Sc2Pd5Sb3 (Ibam)
functional: ML-DFT-r2SCAN
states at the Fermi level: 0.442 per eV per atom

Ti2AlBi3 (P-4m2)
functional: ML-DFT-r2SCAN
states at the Fermi level: 0.485 per eV per atom

HoCoZn3 (Pnma)
functional: ML-DFT-r2SCAN
states at the Fermi level: 0.518 per eV per atom

Ga2NiSn (F-43m)
functional: ML-DFT-r2SCAN
states at the Fermi level: 0.369 per eV per atom

Ca3PbC (P6/mmm)
functional: ML-DFT-r2SCAN
states at the Fermi level: 0.475 per eV per atom

Y6AlS5 (C2/m)
functional: ML-r2SCAN+rVV10
states at the Fermi level: 0.335 per eV per atom

BeAg2MnS4 (I-42m)
functional: ML-DFT-r2SCAN
states at the Fermi level: 0.371 per eV per atom

Cu5Ag2Zn (P-62m)
functional: ML-DFT-r2SCAN
states at the Fermi level: 0.273 per eV per atom